# Surrogate-model predictions for known or invented materials

- Ni3Hf7 intermetallic (P-1, #2): ML-hybrid DFT (HSE06) estimated band gap 0.00 eV
- InGe2Se (P-3m1, #164): ML-hybrid DFT (HSE06) estimated band gap 0.64 eV
- ZnSF (P-1, #2): ML-hybrid DFT (HSE06) estimated band gap 2.88 eV
- AgCd2Zn4AlS8 (P2_1/c, #14): ML-DD-RSH-CAM with spin-orbit coupling estimated band gap 3.42 eV
- Zn15PdO8Pt8 (P4/mmm): ML-hybrid DFT (HSE06) estimated band gap 0.00 eV
- sodium gold sulfide (Na3Au5S4) (R-3m, #166): ML-hybrid DFT (HSE06) estimated band gap 2.64 eV
- Nd2YMgO5F (P21/c): ML-hybrid DFT (HSE06) (remark: 4f levels left out) estimated band gap 6.00 eV
- strontium molybdenum oxide (Sr4Mo3O10) (P-4m2, #115): ML-hybrid DFT (HSE06) estimated band gap 0.20 eV
- samarium rhodium oxide (SmRh3O6) (C2/m, #12): ML-hybrid DFT (HSE06) (remark: 4f levels left out) estimated band gap 3.46 eV
- Li4TeS5 (P-1, #2): ML-DD-RSH-CAM with spin-orbit coupling estimated band gap 2.32 eV
- sodium lithium arsenide (NaLi2As) (Pnma, #62): ML-DD-r2SCANH with spin-orbit coupling estimated band gap 1.73 eV
- AlY3H3N3 (Pn-3m, #224): ML-hybrid DFT (HSE06) estimated band gap 1.30 eV
- Ti3Sn7O20 (Cmmm): ML-GW (G0W0@r2SCAN) estimated band gap 4.11 eV
- calcium protactinium bromide (CaPaBr6) (Pbca, #61): ML-hybrid DFT (HSE06) estimated band gap 3.28 eV
- calcium lanthanum telluride (CaLa5Te6) (C2/m, #12): ML-hybrid DFT (HSE06) estimated band gap 0.00 eV
- MoBi3ZnNbO12 (C2/c, #15): ML-hybrid DFT (HSE06) estimated band gap 1.91 eV
- Zr2CaMoO6 (C2/m): ML-hybrid DFT (HSE06) estimated band gap 1.93 eV
- Ti3Ga4Co3Bi2O18 (Pc): ML-hybrid DFT (HSE06) estimated band gap 3.36 eV
- Tm2OS2 (P2_1/c, #14): ML-hybrid DFT (HSE06) (remark: 4f levels left out) estimated band gap 3.70 eV
- Li6Mg11Te12Se2 (Pnma): ML-G0W0 with spin-orbit coupling estimated band gap 3.90 eV
- lanthanum scandium ruthenium oxide (La8Sc23RuO48) (P2, #3): ML-hybrid DFT (HSE06) estimated band gap 2.68 eV
- TmLiSiO4 (Pnma, #62): ML-DD-r2SCANH with spin-orbit coupling (remark: 4f levels left out) estimated band gap 8.65 eV
- sodium lanthanum indium selenide (Na2LaInSe4) (P2/m, #10): an ML model of an optimally tuned hybrid with spin-orbit coupling estimated band gap 1.78 eV
- silver scandium oxide (AgSc5O8) (F-43m, #216): ML-hybrid DFT (HSE06) estimated band gap 4.11 eV
- lanthanum magnesium indium germanide (La14Mg7In3Ge16) (Cc, #9): ML-hybrid DFT (HSE06) estimated band gap 0.00 eV
- strontium zinc nickel oxide (SrZnNiO3) (P4/mmm, #123): ML-hybrid DFT (HSE06) estimated band gap 2.27 eV
- Er2CI2 (P-3m1): ML-hybrid DFT (HSE06) (remark: 4f levels left out) estimated band gap 0.98 eV
- SmK3Sb2S8 (C2/c, #15): ML-hybrid DFT (HSE06) (remark: 4f levels left out) estimated band gap 2.88 eV
- Ba2Sb2Te5 (P2_1/c, #14): ML-HSE06+D3 estimated band gap 1.05 eV
- cesium aluminum hydride (Cs3Al2H9) (P6_3/mmc, #194): ML-hybrid DFT (HSE06) estimated band gap 4.23 eV
- Co(Li2PO2)F·Li2O (Pbca, #61): ML-hybrid DFT (HSE06) estimated band gap 3.16 eV
- cadmium indium tin arsenide (CdIn2SnAs4) (P1, #1): ML-hybrid DFT (HSE06) estimated band gap 0.43 eV